Na<sub>3</sub>SnHg<sub>2</sub>GeP<sub>15</sub> [I-4], La-on-Hg substitution (La<sub>Hg</sub>), in the growth that favours it most by ML-r²SCAN with HSE06 band edges (remark: further charges may be stable) => formation energy for E<sub>F</sub> in the middle of the band gap 1.76 eV
BeTiN<sub>2</sub> [I4<sub>1</sub>/amd], Nb-on-Ti substitution (Nb<sub>Ti</sub>) by an ML model of the study of a defect (r²SCAN, against HSE06's band edges) (remark: further charges may be stable) => defect formation energy E<sub>f</sub> (E<sub>F</sub> at midgap, most favorable chemical potentials) 0.13 eV